{"compound": "monoclinic Be6Au3Sb (001)", "space_group": "P2_1/m, No. 11", "method": "ML-RPBE", "Cl adsorption energy (RPBE) [eV]": -1.14}